Values estimated by a neural network for possibly hypothetical materials

Formula, Symmetry, System, Method, Remark, Result
P63/mmc BN(0001) on F-43m NbRuSb(100), -, -, ML-r2SCAN+rVV10 with HSE06 band edges, -, valence band offset of BN with respect to NbRuSb -2.9 eV
orthorhombic Li8As2Te, Immm, -, ML-DFT-r2SCAN, -, electronic dielectric permittivity ε_el (r2SCAN meta-GGA) 6.3
monoclinic thulium tantalum oxide (TmTaO4), P2/c, "Tm vacancy migration, ion charge: 3, path: the easiest", ML-HSE06 on a learned potential's paths, -, migration barrier 2.6 eV
amorphous P33Ge35H32 at 2.221 g/cm³, -, -, ML-r2SCAN+rVV10, a learned potential made the glass, formation energy 0.2 eV/atom